1. BaHCl(001)/As2Te3(100) interface, lattice match 2: ML-r²SCAN+rVV10 (remark: this method failed a lab check) work of separation 0.21 J/m²
2. SiO2(001) (P41212)/HfAl(101) (Pnma) interface: ML-r²SCAN+rVV10 (remark: this method failed a lab check) work of separation 2.72 J/m²
3. Pt(111)/Ba3V2O8(01-12) interface, lattice match 2: ML-r²SCAN+rVV10 (remark: this method failed a lab check) work of separation 0.91 J/m²
4. CeO2(111)/BaTiF6(11-20) interface: ML-r²SCAN+rVV10 (remark: this method failed a lab check) work of separation 0.67 J/m²
5. CsAu(100)/monoclinic Ga2O3(100) interface: ML-r²SCAN+rVV10 (remark: this method failed a lab check) work of separation 0.52 J/m²
6. α-W(100)/InN(0001)B interface, lattice match 2: ML-r²SCAN+rVV10 (remark: this method failed a lab check) work of separation 4.77 J/m²
7. Fm-3m NaF(100) on R-3m BaSiF6(11-20): ML-r²SCAN+rVV10 (remark: this method failed a lab check) work of separation 0.31 J/m²
8. C2/m HgCdO2(100) on P31c Ge3N4(10-10): ML-r²SCAN+rVV10 (remark: this method failed a lab check) work of separation 1.61 J/m²
9. HfS2(0001)/SrAgP(10-10) interface: ML-r²SCAN+rVV10 (remark: this method failed a lab check) work of separation 0.51 J/m²
10. P3221 SiO2(10-10) on Cmc21 Mg2AsN3(100): ML-r²SCAN+rVV10 (remark: this method failed a lab check) work of separation 3.17 J/m²
11. R-3c AlF3(10-14) on F-43m BAs(110): ML-r²SCAN+rVV10 (remark: this method failed a lab check) work of separation 0.80 J/m²
12. CsF(100)/SnO2(100) interface, lattice match 2: ML-r²SCAN+rVV10 (remark: this method failed a lab check) work of separation 0.26 J/m²
13. Pm-3m CsAu(110) on Fm-3m SrF2(110), fit 2: ML-r²SCAN+rVV10 (remark: this method failed a lab check) work of separation 0.49 J/m²
14. NaInS2(10-14)/TiO2(112) (I41/amd) interface: ML-r²SCAN+rVV10 (remark: this method failed a lab check) work of separation 0.57 J/m²
15. I41/amd HfSiO4(100) on Pa-3 SrN2O6(110): ML-r²SCAN+rVV10 (remark: this method failed a lab check) work of separation 0.85 J/m²
16. XeF2(101)/SrCaGe(001) interface, lattice match 2: ML-r²SCAN+rVV10 (remark: this method failed a lab check) work of separation 3.59 J/m²
17. GeAsSe(001)/PrMg2(100) interface: ML-r²SCAN+rVV10 (remark: this method failed a lab check) work of separation 2.25 J/m²
18. TiW(110) [bcc (110)]/cubic CdSe(100) interface: ML-r²SCAN+rVV10 (remark: this method failed a lab check) work of separation 2.64 J/m²
19. Pt(111)/MgB9N(10-11) interface: ML-r²SCAN+rVV10 (remark: this method failed a lab check) work of separation 3.99 J/m²
20. CuAl(10-1)/Ba2Bi2O5(10-1) interface: ML-r²SCAN+rVV10 (remark: this method failed a lab check) work of separation 1.48 J/m²
21. LiF(100)/YFeO3(110) interface: ML-r²SCAN+rVV10 (remark: this method failed a lab check) work of separation 0.75 J/m²
22. OsSb2(110)/Nb2B3(010) interface: ML-r²SCAN+rVV10 (remark: this method failed a lab check) work of separation 3.06 J/m²
23. InSe(0001) (P63/mmc)/Ca2SiO4(010) interface: ML-r²SCAN+rVV10 (remark: this method failed a lab check) work of separation 0.34 J/m²
24. Pm-3m KHgF3(100) on Fm-3m KBr(100): ML-r²SCAN+rVV10 (remark: this method failed a lab check) work of separation 0.79 J/m²